1. Ga3N2O2F11 (P-1): ML-r²SCAN+rVV10 and HSE06 static k value 5.54
2. Zn5I2O12 (R3): ML-r²SCAN and HSE06 static k value 13.3
3. BaZnO$_{2}$(O$_{2}$) (P$\bar{1}$): ML-r²SCAN and HSE06 static k value 10.5
4. Cs$_{2}$Al$_{2}$As$_{2}$O$_{7}$ (Imm2): ML-r²SCAN static k value 6.8
5. RbInCr$_{4}$Se$_{8}$ (P$\bar{4}$2m): ML-r²SCAN and HSE06 static k value 11.8
6. Na$_{2}$AuP (Cmcm): ML-r²SCAN static k value 20.1
7. SrSn$_{5}$Ge$_{2}$Te$_{2}$Se$_{12}$ (P$\bar{1}$): ML-r²SCAN and r²SCAN+rVV10 static k value 20.8
8. Rb4Tl3GaS8 (Pm): ML-r²SCAN static k value 11.2
9. DyFeO$_{3}$ (Pnma): ML-r²SCAN static k value 24.7
10. CaCo$_{4}$Cu$_{5}$O$_{12}$ (I4): ML-r²SCAN+U+rVV10 and HSE06 static k value 11.7
11. AgCdGaS$_{3}$ (I$\bar{4}$2d): ML-r²SCAN static k value 9.1
12. NiTa$_{2}$O$_{6}$ (R3): ML-r²SCAN+U and HSE06 static k value 36.0
13. Na$_{2}$Ga$_{2}$GeSe$_{6}$ (Fdd2): ML-r²SCAN and r²SCAN+rVV10 static k value 9.2
14. Ca$_{24}$Si$_{7}$CO$_{40}$ (P$\bar{1}$): ML-r²SCAN0 static k value 11.1
15. DyHfF7 (P21): ML-r²SCAN0 static k value 6.6
16. PrBi3O6 (P3): ML-r²SCANh static k value 29.7
17. Ba$_{5}$Fe$_{6}$O$_{14}$ (P2$_{1}$/c): ML-r²SCAN static k value 16.7
18. Ce$_{3}$FeInS$_{7}$ (P6$_{3}$): ML-r²SCAN and HSE06 static k value 19.1
19. Fe3Ga2Ti3O12 (Cc): ML-r²SCAN+U and HSE06 static k value 23.6
20. Zn2SiO4 (P4122): ML-r²SCAN static k value 11.0
21. Na$_{2}$Ti$_{2}$O$_{5}$ (C2/m): ML-r²SCANh static k value 12.9
22. MgCdHg$_{4}$Se$_{3}$S$_{3}$ (Cmc2$_{1}$): ML-r²SCANh static k value 15.1
23. SrMgSbRuO$_{8}$ (P$\bar{1}$): ML-PBEsol+U static k value 18.2
24. CaTa$_{2}$O$_{6}$ (Pbcn): ML-r²SCAN static k value 16.9
25. V$_{4}$ZnCr$_{2}$O$_{11}$ (Pm): ML-r²SCAN+U and HSE06 static k value 16.0
26. LuAl(BO$_{3}$)$_{2}$ (R$\bar{3}$): ML-r²SCAN static k value 10.3
27. K$_{3}$NbSe$_{4}$ (I$\bar{4}$3m): ML-HSEsol static k value 8.4
28. Tl$_{2}$Se$_{3}$ (I4$_{1}$md): ML-r²SCANh static k value 19.6
29. La$_{3}$In$_{5}$O$_{12}$ (Ia$\bar{3}$d): ML-r²SCAN static k value 14.9
30. Nd$_{2}$SiO$_{4}$Se (Pbcm): ML-r²SCAN static k value 18.7
31. Mo2SiO4 (Fd-3m): ML-r²SCAN+U and HSE06 static k value 10.0
32. La$_{2}$ZrAl$_{2}$MoO$_{11}$ (I$\bar{4}$): ML-r²SCAN static k value 23.4